# Neural-network predictions for materials that may not exist

ML-r2SCAN+rVV10 gives the (11-20) trigonal Cd3Pr2Sb4 surface (space group #156) a surface energy of 0.76 J/m2.
ML-r2SCAN+rVV10 gives the (11-20) rhombohedral S8Sb3Tl3Zr surface (space group #166) a surface energy of 0.36 J/m2.
ML-r2SCAN+rVV10 gives the (100) surface of C2Br8Cl2CuSi4 (space group C2/c) a surface energy of 0.10 J/m2.
ML-r²SCAN predicts that the (10-14) rhombohedral La2MoO surface (space group #166) has a surface energy of 0.74 J/m2.
ML-r²SCAN gives the (10-13) hexagonal Cu2Li surface (space group #194) a surface energy of 1.24 J/m2.
ML-rev-vdW-DF2 gives the (10-10) trigonal AgS4V2 surface (space group #156) a surface energy of 0.79 J/m2.
ML-r²SCAN gives the (110) surface of Ga32Sb16P15N (space group I-4) a surface energy of 0.67 J/m2.
ML-r²SCAN gives the (21-31) surface of MoSi (space group P-6m2) a surface energy of 2.51 J/m2.
ML-r²SCAN predicts that the (100) orthorhombic BiN8O11Rb7Si7 surface (space group #19) has a surface energy of 0.69 J/m2.
ML-r²SCAN gives the (013) surface of NbZnGa (space group Amm2) a surface energy of 1.88 J/m2.
ML-r2SCAN+rVV10 predicts that the (0001) surface of ScNb2N2 (space group P-3m1) has a surface energy of 2.95 J/m2.
ML-r2SCAN+rVV10 predicts that the (110) cubic Se3TeZn4 surface (space group #215) has a surface energy of 0.51 J/m2.